Predictions of a model fitted to DFT.

Crystal; Symmetry; Theory; ρ [g cm⁻³]
Li9CrMoN7; Pmmn, No. 59; ML-r²SCAN; 2.84
Ni2CuP; P21/m; ML-r²SCAN; 7.87
Ca8Ho4TaV3O24; C2, No. 5; ML-PBEsol; 5.48
MnHf(BO3)2; R-3; ML-r2SCAN+U; 5.69
C12H36Cl2MoAs4; I-42m, No. 121; ML-r2SCAN+rVV10; 1.87
EuSbS4; P-3m1; ML-r2SCAN+rVV10; 4.54
SrMg3ZnGa4Cu; Pm, No. 6; ML-r²SCAN; 4.81
Li2C(OH)6; P-3; ML-r2SCAN+rVV10; 1.85